{"compound": "single-layer PtSe2/Cu3Au(111)", "method": "ML-r2SCAN+rVV10", "unrelaxed work of separation W_sep [J/m²]": 1.1}
{"compound": "single-layer PdSe2/Re(10-10)", "method": "ML-r2SCAN+rVV10", "unrelaxed work of separation W_sep [J/m²]": 5.2}
{"compound": "single-layer MoS2/In(101)", "method": "ML-r2SCAN+rVV10", "unrelaxed work of separation W_sep [J/m²]": 0.5}
{"compound": "single-layer WS2/Ir(110)", "method": "ML-r2SCAN+rVV10", "unrelaxed work of separation W_sep [J/m²]": 1.8}
{"compound": "single-layer ZrS3/Ni(111)", "method": "ML-r2SCAN+rVV10", "unrelaxed work of separation W_sep [J/m²]": 2.5}
{"compound": "single-layer Bi2Te3/TaC(100)", "method": "ML-r2SCAN+rVV10", "unrelaxed work of separation W_sep [J/m²]": 0.7}
{"compound": "single-layer Sb2Te3/NiAl(110)", "method": "ML-r2SCAN+rVV10", "unrelaxed work of separation W_sep [J/m²]": 1.0}
{"compound": "monolayer h-BN on TiS2", "method": "ML-r2SCAN+rVV10", "unrelaxed work of separation W_sep [J/m²]": 0.3}
{"compound": "single-layer SnSe2/Al(110)", "method": "ML-r2SCAN+rVV10", "unrelaxed work of separation W_sep [J/m²]": 6.0}
{"compound": "single-layer SnS/VS2", "method": "ML-r2SCAN+rVV10", "unrelaxed work of separation W_sep [J/m²]": 0.4}
{"compound": "single-layer PtSe2/Ti(11-20)", "method": "ML-r2SCAN+rVV10", "unrelaxed work of separation W_sep [J/m²]": 5.7}
{"compound": "single-layer MoSi2N4/Td-WTe2", "method": "ML-r2SCAN+rVV10", "unrelaxed work of separation W_sep [J/m²]": 0.3}